Predictions of a model fitted to DFT for possibly hypothetical materials

[ML-r²SCAN+rVV10] Rh4GaGeAs2 (P1): bulk modulus = 165 GPa
[ML-HSE06 + SOC] AlAs0.125Sb0.875/In0.1875Al0.0625Ga0.75As interface (substrate: Cd0.4375Mg0.5625S(001)) (remark: this method failed a lab check): electron barrier from the first layer into the second = -0.40 eV
[ML-r2SCAN meta-GGA] Mg3Zn3PdO8 (R-3m), neutral O vacancy, O-rich: formation energy = 2.86 eV
[ML-r2SCAN meta-GGA] Ta host with Zn solute at T = 900 K: free energy of segregation to grain boundaries = -0.80 eV
[an ML model of a dielectric-dependent hybrid + SOC] β-Al1.5Ga0.5O3/β-Al1.25In0.25Ga0.5O3 interface (substrate: β-AlIn0.5Ga0.5O3(001)) (remark: this method failed a lab check): electron barrier from the first layer into the second = -0.57 eV
[ML-r²SCAN+rVV10] CsRb3Cl8 (P-3m1): mean electron effective mass = 3.8 m_e
[ML-r²SCAN+rVV10 with HSE06 band edges] KCe2N3 (P63/mmc), K on N's site (remark: further charges may be stable): transition level above valence band (0/-1) = 1.72 eV
[ML-r²SCAN with hybrid band edges] amorphous P2Hf2O9 on GaN (remark: a learned potential made the glass; this method failed a lab check): electron barrier = 3.38 eV
[ML-r2SCAN meta-GGA] melt-quenched amorphous ZrFeSiN (atomic ratio Zr:Fe:Si:N = 23:10:55:12) (remark: a learned potential made the glass): density = 4.96 g/cm³
[ML-r²SCAN+rVV10] TiAl3-type NbGa3(112)/L12 Ni3Si(100) stack, coincidence cell 3 (remark: this method failed a lab check): work of separation = 4.45 J/m²
[ML-HSE06 on a learned potential's paths] AgAlCr2O8 (I-4m2), vacancy-mediated Ag self-diffusion, ion charge: 1, path: the easiest: migration barrier = 1.50 eV
[ML-r²SCAN+rVV10] Ti28H28CuN2Te8 (P-1): bulk modulus = 95 GPa
[ML-r2SCAN meta-GGA] NiSO4 (Cmce): electronic permittivity = 3.26
[ML-r²SCAN with HSE06 band edges] Zr3In on AlN(000-1) (remark: this method failed a lab check): electron barrier = 0.69 eV
[ML-HSE06 hybrid DFT] MgTiTeO6 (Cm): predicted band gap = 3.92 eV
[ML-r²SCAN with HSE06 band edges] Hf2Cu on an InAlP2(110) substrate (remark: this method failed a lab check): electron barrier = 0.92 eV
[ML-r2SCAN meta-GGA] FeGe on a BP(001) substrate: interface energy = 1.70 J/m²
[ML-HSE06 hybrid DFT] AuAs2 (Pnnm): predicted band gap = 0.00 eV
[ML-r²SCAN+rVV10 with HSE06 band edges] Fe(110) on β-NaFeO2-type LiGaO2(010): electron barrier = 1.29 eV
[ML-r²SCAN with hybrid band edges] amorphous Si0.6Dy0.4O1.8 on GaN (remark: a learned potential made the glass; this method failed a lab check; 4f levels left out): electron barrier = 3.05 eV
[ML-HSE06 + SOC] Zn0.4375Cd0.5625Se/In0.625Ga0.375P interface (substrate: GaAs(001)) (remark: this method failed a lab check): electron barrier from the first layer into the second = 0.36 eV
[ML-r2SCAN meta-GGA] Hf2Cu3Au (110) (P4mm): work function = 4.44 eV
[ML-r2SCAN meta-GGA] Ga4TeSe3 (Cm), at 300 K: isotopically pure lattice thermal conductivity = 9.6 W/(m K)
[ML-r2SCAN meta-GGA] LaNiB (P-1): shear modulus = 28.2 GPa